compound, functional, rigid work of separation [J m-2]
monolayer GaTe on Ag(111), ML-r2SCAN+rVV10, 0.62
ML WSSe (Se side down)/NiSi2(111), ML-r2SCAN+rVV10, 0.36